crystal	symmetry	case	theory	remark	result
BaSrSnTe2PbO12	P312	-	ML-DFT-r2SCAN	-	highest zone-center longitudinal optical phonon frequency 696 1/cm
monoclinic C$_{14}$H$_{19}$BrO$_4$	P2$_1$	-	ML-r2SCAN+rVV10	-	elastic constant C$_{13}$ 8 GPa
tetragonal Zr$_2$Pd$_2$GaBi	I$\bar{4}$2d	-	ML-DFT-r2SCAN	-	elastic constant C$_{13}$ 94 GPa
tetragonal Mg$_4$Co$_2$TiO$_8$	I4/mmm	Co vacancy, in the growth environment that most promotes this defect	ML-r2SCAN with HSE06 band edges	further charges may be stable	E$_{form}$ at the VBM (q = 0) 2.25 eV
AsF5	Pnma	-	ML-r2SCAN and r2SCAN+rVV10	-	highest longitudinal-optic (LO) polar mode frequency 849 1/cm
amorphous Sn$_{0.67}$Ga$_{0.26}$Zn$_{0.07}$O$_{1.8}$	-	-	ML-r2SCAN+rVV10	a learned potential made the glass	average number of nearest neighbors per cation 5.52
La2IrPtZn4	R-3m	-	ML-DFT-r2SCAN	-	average interband contribution to Im(ε) in the 800–2500 nm range 34.8
rhombohedral Mn$_9$Pd$_{10}$Ge$_8$	R3	-	ML-DFT-r2SCAN	-	net magnetization 0.973 T
orthorhombic KAl$_2$Sn$_3$	Cmcm	-	ML-DFT-r2SCAN	-	cohesive energy per atom 3.05 eV/atom
Ra2CrO4	P21/c	-	ML-DFT-r2SCAN	-	net magnetization 0.174 T
PdBi2RhO6	P21/c	-	ML-DFT-r2SCAN	-	DOS at the Fermi level (SOC included) 0.296 per eV per atom
monoclinic SrUCl$_6$	Cc	-	ML-r2SCAN+rVV10	-	total magnetic moment per atom 0.248 Bohr magnetons per atom